Surrogate-model predictions

With ML-estimated r2SCAN+rVV10, we obtain for NbAu2(10-10)/CuInSe2(101) (remark: this method failed a lab check: work of separation) a work of separation of 2.3 J/m^2.

Calculations on Fm-3m LaP(100) on Ibam SiSe2(010) with ML-estimated r2SCAN+rVV10 yield a work of separation of 0.4 J/m^2.

With ML-estimated r2SCAN+rVV10, we obtain for Ag(111)/KBrO3(11-20) (remark: this method failed a lab check: work of separation) a work of separation of 0.6 J/m^2.

With ML-estimated r2SCAN+rVV10, we obtain for Pm-3m AuZn(100) on P2/c InTaO4(010) (remark: this method failed a lab check: work of separation) a work of separation of 1.6 J/m^2.